Estimated by a model fitted to DFT

[estimated HSE06] α-quartz SiO2, extra N atom between lattice sites paired with the Fe interstitial at nearest-neighbour distance: binding energy (positive if they attract) (between neutral defects) = 2.81 eV
[ML-HSE06] wurtzite GaN, Sc_Ga-C_i complex (remark: shallow levels aren't counted): position of the +1/0 level above the VBM = 1.79 eV
[estimated HSE06] zinc-blende GaAs, complex of the Cr interstitial and the O_i defect at nearest-neighbour separation (remark: shallow levels aren't counted): +1/0 level below the conduction band minimum = 0.38 eV
[ML-predicted HSE06] ZrO2, interstitial Ti atoms [+4], tetragonal: long-range migration barrier = 2.45 eV
[ML-estimated HSE06] HfZrO4 (Pc), La_Hf-V_Hf complex, an ordered alloy: energy lowering upon pairing, La_Hf(+1) + v_Hf(0) → La_Hf–v_Hf(+1) = 1.4 eV
[ML-HSE06] hexagonal La2O3 (P-3m1), C_O-V_La complex: association energy for C_O(+6) + v_La(-1) → C_O–v_La(+5) = 3.61 eV
[surrogate HSE06] wurtzite AlN, single Ca atom replacing Al next to C at a site normally held by Al (remark: shallow levels aren't counted): +2/+1 charge-state transition energy above the VBM = 0.24 eV
[ML-HSE06] monoclinic HfO2, Cd on the Hf site paired with interstitial Mn (remark: shallow levels aren't counted): depth of the -2/-3 level below the CBM = 0.74 eV
[ML-predicted HSE06] diamond cubic Si, nearest-neighbour configuration of S substituting for Si and Pd at a site normally held by Si (remark: shallow levels aren't counted): ε(+1/0) − E_V = 0.67 eV
[surrogate HSE06] bixbyite Sc2O3, single Ta atom replacing Sc next to Te substituting for O: binding energy for all-neutral constituents = 0.98 eV
[ML-estimated HSE06] In0.5Ga0.5As, with In and Ga in alternate (001) planes (the real alloy is mostly random), B_In-Be_Ga pair: energy lowering upon pairing, B_In(0) + Be_Ga(-1) → B_In–Be_Ga(-1) = -0.11 eV
[ML-estimated HSE06] Si2N2O (Cmc21), 1NN complex of substitutional O on the N site with Ga substituting for O: binding energy at E_F = the valence band's top = -1.29 eV
[ML-predicted HSE06] 4H-SiC, In on C's site next to Re on Si's site (remark: shallow levels aren't counted): transition level below conduction band (+3/+2) = 3.05 eV
[estimated HSE06] zinc-blende GaP, Ti substituting for Ga as a nearest neighbour of La occupying one Ga site (remark: shallow levels aren't counted): transition level above valence band (+1/0) = 1.06 eV
[ML-estimated r2SCAN] ZnTe (F-43m), -2 state of mobile interstitial Sn, zinc-blende: migration energy = 1.05 eV
[surrogate HSE06] zinc-blende AlAs (F-43m), Sr on Al's site next to interstitial H: binding energy at E_F = the valence band's top = 0.38 eV
[estimated HSE06] rutile GeO2, Al_Ge-Cl_O complex: E_B (neutral) = 4.17 eV
[ML-estimated HSE06] hafnon, HfSiO4, nearest-neighbor pair of beryllium replacing a silicon atom and a Be_Hf substitution: binding energy associated with Be_Hf(+1) + Be_Si(0) → Be_Hf–Be_Si(+1) = 1.74 eV
[estimated HSE06] SnO2, Y_Sn + V_Sn complex in charge state -5, rutile: migration barrier = 2.81 eV
[surrogate HSE06] α-Al2O3, B_Al substitution paired with a H_i interstitial: defect-pair binding energy for B_Al(-2) + H_i(-1) → B_Al–H_i(-3) = 0.85 eV
[surrogate r2SCAN] LiTaO3, Bi on interstitial sites, q = +5, rhombohedral: hopping barrier for long-range diffusion = 3.7 eV
[ML-predicted r2SCAN] C (Fd-3m), substitutional Cl on the C sublattice diffusing with a C vacancy carrying total charge -1, diamond-cubic: migration barrier = 7.38 eV
[ML-predicted HSE06] zinc-blende InP (F-43m), Al on In's site next to Zr on In's site: binding energy for E_F pinned at the valence band's top = -0.04 eV
[surrogate HSE06] rutile TiO2, B_Ti-C_i complex (remark: shallow levels aren't counted): depth of the -1/-2 level below the CBM = 0.15 eV